Surrogate-model predictions

With surrogate HSE06, we obtain for the C_Al-O_N pair in wurtzite AlN (space group P63mc) a Fermi-level-dependent binding energy at the valence band's top of 0.2 eV.

With surrogate HSE06, we obtain for a complex of Ge in place of one Mo atom and Re in place of one Mo atom in molybdenite (MoS2) (space group P63/mmc) a complex binding energy for total charge -1 of 0.81 eV.

With ML-estimated HSE06, we obtain for the V_O defect with Ta at a site normally held by Al as its nearest neighbour in α-Al2O3 an energy gain upon Ta_Al(-2) + v_O(-2) → Ta_Al–v_O(-4) of 3.02 eV.

Calculations on a complex of F on the O site and a C interstitial in wurtzite ZnO with surrogate HSE06 yield a complex binding energy for total charge +3 of -1.1 eV.

With ML-HSE06, we obtain for O on the N site complexed with vanadium in an interstitial position in gallium(III) nitride (GaN) an Eb (> 0 is attractive) for O(N)^{•} + vanadium(i)^{•••} -> (O(N)-vanadium(i))^{••••} of -1.8 eV.

With ML-predicted HSE06, we obtain for Cu at an interstitial site as a nearest neighbour of one K atom in an interstitial position in C (space group Fd-3m) a binding energy (positive if they attract) (between neutral defects) of 2.89 eV.

Calculations on a nearest-neighbor pair of Sn in place of one C atom and Ge on the C site in 4H-SiC with surrogate HSE06 yield a complex binding energy, Ge_C(0) + Sn_C(0) → Ge_C–Sn_C(0) of -0.39 eV.

Calculations on interstitial C next to interstitial Li in silicon with ML-predicted HSE06 yield an energy lowering upon pairing, C_i(0) + Li_i(+1) → C_i–Li_i(+1) of 0.71 eV.

Calculations on beryllium substituting for indium next to substitutional lutetium on the indium sublattice in bixbyite In2O3 with estimated HSE06 yield a binding energy at E_F = the host's own trapped hole's level of 0.29 eV.

With ML-estimated HSE06, we obtain for a complex of substitutional Lu on the Hf site and the C_Hf substitutional defect at nearest-neighbour separation in polar orthorhombic HfO2 a binding energy (positive if they attract) (between neutral defects) of 1.03 eV.

With estimated HSE06, we obtain for the nearest-neighbour configuration of Cu at an interstitial site and Ca occupying one Ga site in β-Ga2O3 a binding energy (positive if they attract) (Ca_Ga(0) + Cu_i(+2) → Ca_Ga–Cu_i(+2)) of 0.53 eV.

Calculations on the S_O substitutional defect paired with Cd occupying one Zr site at nearest-neighbour distance in HfZrO4 (space group Pc) (an ordered alloy) with ML-estimated HSE06 yield a binding energy (positive if they attract) (Cd_Zr(-2) + S_O(-2) → Cd_Zr–S_O(-4)) of 0.72 eV.